Surrogate-model predictions

Calculations on the LaMg3 (110)/TbMg (110) interface with estimated r2SCAN+rVV10 yield a work of interfacial separation of 1.8 J/m². With estimated r2SCAN+rVV10, we obtain for the TiC (100)/PtSb (10-10) interface a work of interfacial separation of 1 J/m². With estimated r2SCAN+rVV10, we obtain for Im-3m Cr(100) on I41md TaP(001) a work of interfacial separation of 3.8 J/m². Calculations on the MgGeO3 (11-1)/BaO2H2 (001) interface with estimated r2SCAN+rVV10 yield a work of interfacial separation of 1.5 J/m². Calculations on Pm-3m CsCl(100) on P-4m2 InGaAs2(001) [zincblende (100)] with estimated r2SCAN+rVV10 yield a work of interfacial separation of 0.5 J/m². Calculations on the Nb5Se4 (110)/Au (110) interface with estimated r2SCAN+rVV10 yield a work of interfacial separation of 1.4 J/m². With estimated r2SCAN+rVV10, we obtain for Fm-3m Co2MnSi(111) on Pm-3m ZrRu(100) a work of interfacial separation of 4.7 J/m². With estimated r2SCAN+rVV10, we obtain for Fm-3m Th(100) on P-3m1 PtS2(0001) (remark: this method failed a lab check: work of separation) a work of interfacial separation of 2.5 J/m². Calculations on the HfB2 (0001)/BeTe (111)A interface with estimated r2SCAN+rVV10 (remark: this method failed a lab check: work of separation) yield a work of interfacial separation of 2.6 J/m². With estimated r2SCAN+rVV10, we obtain for the Mo3Ge (100)/ZnTiO3 (10-14) interface (remark: this method failed a lab check: work of separation) a work of interfacial separation of 1.7 J/m². Calculations on the ZnAl2S4 (111)/TlBiS2 (0001) interface with estimated r2SCAN+rVV10 yield a work of interfacial separation of 0.8 J/m². With estimated r2SCAN+rVV10, we obtain for the Mo2C (010)/NbSe2 (0001) interface a work of interfacial separation of 2.1 J/m². With estimated r2SCAN+rVV10, we obtain for Fm-3m Au(110) on Fm-3m AgBr(100) (remark: this method failed a lab check: work of separation) a work of interfacial separation of 1.2 J/m². With estimated r2SCAN+rVV10, we obtain for Fm-3m TiN(100) on Fm-3m PaAs(100) a work of interfacial separation of 1.5 J/m². Calculations on the WC (10-11)/MgTe (10-10) interface with estimated r2SCAN+rVV10 (remark: this method failed a lab check: work of separation) yield a work of interfacial separation of 1.4 J/m². Calculations on Pm-3m PbTiO3(100) on P4/nmm LiOH(001) with estimated r2SCAN+rVV10 yield a work of interfacial separation of 0.7 J/m². With estimated r2SCAN+rVV10, we obtain for the Fe (100)/PbSe (111) interface (remark: this method failed a lab check: work of separation) a work of interfacial separation of 1.5 J/m². With estimated r2SCAN+rVV10, we obtain for the ZrPtGe (001)/NiSb (10-10) interface a work of interfacial separation of 1.9 J/m². With estimated r2SCAN+rVV10, we obtain for the MnAs (10-10)/Ni2Si (101) interface a work of interfacial separation of 2.4 J/m². With estimated r2SCAN+rVV10, we obtain for the Os (10-11)/K2SiF6 (111) interface (remark: this method failed a lab check: work of separation) a work of interfacial separation of 0.4 J/m². With estimated r2SCAN+rVV10, we obtain for the PtSb (10-11)/Ru (10-10) interface a work of interfacial separation of 3.3 J/m². Calculations on Fm-3m Au(111) on Pm-3m LiTl(111) with estimated r2SCAN+rVV10 yield a work of interfacial separation of 1.7 J/m². Calculations on the PtGe (001)/cubic ZnS (100) interface with estimated r2SCAN+rVV10 (remark: this method failed a lab check: work of separation) yield a work of interfacial separation of 0.9 J/m². With estimated r2SCAN+rVV10, we obtain for Fm-3m DyH2(111) on Pnma LaAsTe(101) (remark: this method failed a lab check: work of separation) a work of interfacial separation of 0.9 J/m².